{"compound": "Ga0.625In0.375As/Ga0.4375Al0.5625P, strained to In0.375Ga0.625As (001)", "method": "ML-HSE06 with spin–orbit coupling", "remark": "this method failed a lab check", "barrier height for electrons going from the first layer to the second layer [eV]": 0.30}
{"compound": "β-Al0.5In0.25Ga1.25O3/β-Al1.5Ga0.5O3 on β-Ga2O3(010)", "method": "an ML model of a dielectric-dependent hybrid with spin–orbit coupling", "remark": "this method failed a lab check", "barrier height for holes going from the first layer to the second layer [eV]": 0.23}
{"compound": "ScLi6Sb3(101)", "space_group": "Immm", "method": "ML-r²SCAN", "valence band maximum below the vacuum level [eV]": 3.46}
{"compound": "Fe2CaB4", "space_group": "Immm", "method": "ML-r²SCAN", "bulk elastic modulus [GPa]": 164}
{"compound": "NiMoAsO", "space_group": "Fmmm", "method": "ML-r²SCAN+U", "rigidity modulus [GPa]": 47.6}
{"compound": "ScInBaSe4", "space_group": "I-4m2", "method": "ML-r²SCAN and r²SCAN+rVV10", "electronic contribution to the dielectric constant": 6.23}
{"compound": "rhombohedral Ga2O3(01-12)/TiO2(110) (P4_2/mnm) interface", "method": "ML-r²SCAN+rVV10 with HSE06 band edges", "barrier height for holes going from the film to the substrate [eV]": -0.71}
{"compound": "CuYS2(101)", "space_group": "P2_12_12_1", "method": "ML-r²SCAN+D4", "valence band maximum below the vacuum level [eV]": 5.02}
{"compound": "ordered CdTe0.125S0.875", "space_group": "F-43m", "system": "point defect Te_Cd", "method": "ML-HSE06", "remark": "further charges may be stable", "(0/+) donor level above the valence band [eV]": 0.65}
{"compound": "TaHoO4", "space_group": "C2/c", "system": "point defect F_O, in the growth environment that most promotes this defect", "method": "ML-r²SCAN with HSE06 band edges", "remark": "further charges may be stable", "formation energy for EF in the middle of the band gap [eV]": -0.57}
{"compound": "LaN2", "space_group": "C2/c", "method": "ML-r²SCAN", "bulk elastic modulus [GPa]": 108}
{"compound": "orthorhombic WF6", "system": "point defect F_i, in the growth environment that most promotes this defect", "method": "ML-r²SCAN with HSE06 band edges", "remark": "further charges may be stable", "formation energy for EF in the middle of the band gap [eV]": 1.90}
{"compound": "Ag3TaS4", "space_group": "Pmn21", "method": "ML-r²SCAN and HSE06", "static relative permittivity": 8.1}
{"compound": "MgLi2Na2B4(0001)", "space_group": "P-3m1", "method": "ML-RPBE", "OH adsorption energy using the revised PBE functional of Hammer, Hansen and Nørskov [eV]": -1.35}
{"compound": "HfScBaSbS6", "space_group": "Pc", "method": "ML-HSEsol", "remark": "without LO-TO splitting", "top zone-centre optical mode [1/cm]": 381}
{"compound": "Mg2SrC6", "space_group": "P2_1", "method": "ML-r²SCAN", "average lattice thermal conductivity κL at room temperature without isotope scattering (Boltzmann transport equation, r2SCAN) [W/(m K)]": 8.0}
{"compound": "HfB2 on Si(001), with segregated P", "method": "ML-r²SCAN with HSE06 band edges", "remark": "this method failed a lab check", "barrier height ΦBn [eV]": 0.34}
{"compound": "Ga5Ru6Fe", "space_group": "Cmmm", "method": "ML-r²SCAN", "remark": "without LO-TO splitting", "top zone-centre optical mode [1/cm]": 270}
{"compound": "AlAgO2(116)", "space_group": "I-4m2", "system": "from the bulk band edges", "method": "ML-r²SCAN+U", "valence band maximum below the vacuum level [eV]": 5.84}
{"compound": "InP0.6875As0.3125/Mg0.875Cd0.125S, strained to InP (001)", "method": "ML-HSE06 with spin–orbit coupling", "remark": "this method failed a lab check", "barrier height for holes going from the first layer to the second layer [eV]": 1.82}
{"compound": "Pm-3m MgPd(110) on I-42d CuGaS2(103)", "method": "ML-r²SCAN+rVV10 with HSE06 band edges", "remark": "this method failed a lab check", "barrier height ΦBn [eV]": 1.15}
{"compound": "amorphous hafnium aluminum tantalum titanium oxide (Al/(Hf+Al+Ta+Ti) = 0.18, Ta/(Hf+Al+Ta+Ti) = 0.13, Ti/(Hf+Al+Ta+Ti) = 0.1)", "method": "ML-r²SCAN+rVV10", "remark": "a learned potential made the glass", "ρ [g cm⁻³]": 7.90}
{"compound": "Al3B2SbAs2P2", "space_group": "P1", "method": "ML-HSE06", "predicted energy gap [eV]": 1.45}
{"compound": "AuCuTeCl(101)", "space_group": "Pmma", "method": "ML-r²SCAN+rVV10", "surface energy γ [J/m^2]": 0.30}
{"compound": "monolayer ZrNCl on Cu(110)", "method": "ML-r²SCAN+rVV10 with HSE06 band edges", "remark": "this method failed a lab check", "barrier height ΦBn [eV]": 0.05}
{"compound": "single-layer ZrS3/Cu(100)", "method": "ML-r²SCAN+rVV10 with HSE06 band edges", "remark": "this method failed a lab check", "barrier height ΦBn [eV]": 0.25}
{"compound": "Ta4PdCr2S12", "space_group": "C2/m", "method": "ML-r²SCAN+rVV10", "E_f [eV per atom]": -1.07}
{"compound": "Cs2ErAsSe2Cl4O6", "space_group": "P2/c", "method": "ML-r²SCAN", "remark": "without LO-TO splitting", "top zone-centre optical mode [1/cm]": 957}
{"compound": "ZnV2O6", "space_group": "Pbcn", "system": "F on O's site", "method": "ML-r²SCAN with HSE06 band edges", "remark": "further charges may be stable", "(0/+) donor level above the valence band [eV]": 2.53}
{"compound": "In0.4375Al0.5625As0.5P0.5/InP, strained to InP (001)", "method": "ML-HSE06 with spin–orbit coupling", "remark": "this method failed a lab check", "barrier height for holes going from the first layer to the second layer [eV]": 0.05}
{"compound": "amorphous indium silicon zinc oxide (Si/(In+Si+Zn) = 0.2, Zn/(In+Si+Zn) = 0.08)", "method": "ML-r²SCAN+rVV10", "remark": "a learned potential made the glass", "formation energy per atom (E_form) [eV per atom]": -2.04}
{"compound": "single-layer α-In2Se3 (tetrahedral In down)/Ti3C2Cl2", "method": "ML-r²SCAN+rVV10 with HSE06 band edges", "remark": "this method failed a lab check", "barrier height ΦBn [eV]": 0.59}